Estimates from a network trained on simulations (not simulated directly):

ML-rev-vdW-DF2 run on Sr2CaLaO8 (space group P4/mmm) finished: formation energy = -2.2 eV per atom
ML-r2SCAN+U run on Y3Mn2Sb3O14 (space group R-3m) finished: shear modulus = 96 GPa
ML-DFT-r2SCAN run on fcc Zn, cobalt dissolved at low concentration finished: heat of solution from its element = 0.3 eV
ML-DFT-r2SCAN run on Ba3GdRu2O9 (space group P63/mmc) finished: formation energy = -2.5 eV per atom
ML-r2SCAN+rVV10 run on NaNdTe2 (space group R-3m) finished: hole mass = 0.6 m_e
ML-r2SCAN+rVV10 run on C (space group P63/mmc), calcium dissolved at low concentration finished: heat of solution from its element = 6.8 eV
ML-r2SCAN+rVV10 run on AgMg(110) on BN(0001) (layered boron nitride structure) (remark: this method failed a lab check) finished: work of separation = 0.3 J/m²
ML-DFT-r2SCAN run on Ga7Ag14Ge7PS30 (space group R-3m) (remark: without LO-TO splitting) finished: highest zone-center phonon = 420 cm⁻¹
ML-r2SCAN+rVV10 run on K2LaUS4 (space group P2/m) finished: bulk modulus = 45 GPa
an ML model of the study of adsorption in HSE06+D4 (starting from r2SCAN+rVV10's structures) run on MnS (space group P42/m), (121)-oriented surface finished: adsorption energy of O by HSE06+D4 = 1.3 eV
ML-DFT-r2SCAN run on amorphous Ge0.39Al0.25As0.2Se0.16 (remark: a learned potential made the glass) finished: static dielectric constant = 16
ML-r2SCAN+rVV10 run on Pbcn Rh2S3(001) on P63/mmc MoSe2(0001) (remark: this method failed a lab check) finished: work of separation = 0.4 J/m²
ML-DFT-r2SCAN run on OsS2 (space group Pa-3), (201) surface finished: work function = 5.1 eV
ML-DFT-r2SCAN run on Cu10Zn (space group C2/m), (20-1) surface finished: surface energy = 1.6 J/m²
ML-DFT-r2SCAN run on Lu2MnPbW4O16 (space group C2) (remark: without LO-TO splitting) finished: highest zone-center phonon = 904 cm⁻¹
ML-r2SCAN+rVV10 run on single-layer BiOCl/Rh(100) interface finished: unrelaxed work of separation = 0.8 J/m²
ML-r2SCAN+rVV10 run on interface between Ir(111) and Pd2Si(10−11) (Fe2P structure) (remark: this method failed a lab check) finished: work of separation = 3.4 J/m²
ML-HSE06 on a learned potential's paths run on Li25CaBi9 (space group P63/mcm), Bi migration by the interstitial mechanism, charge: 2, path: the easiest finished: migration barrier = 0.6 eV
ML-r2SCAN+rVV10 run on Fm-3m BaF2(111) covered by Fm-3m LiBr(100) (remark: this method failed a lab check) finished: work of separation = 0.5 J/m²
ML-DFT-r2SCAN run on HgO (space group P3m1) finished: electronic permittivity = 6.2
ML-DFT-r2SCAN run on Sr8Sn2Al (space group C2) finished: formation energy = -0.4 eV per atom
ML-r2SCAN on a learned potential's paths run on ordered Cs0.75K0.25ReO4 (space group Ibam), Cs vacancy diffusion, ion charge: 3, path: the easiest finished: migration barrier = 0.7 eV
ML-r2SCAN+rVV10 run on Ag2GeF6 (space group Fm-3m) finished: shear modulus = 7 GPa
ML-HSEsol run on Ag4Zn7In4AsTe16 (space group I-4) finished: estimated band gap = 0.0 eV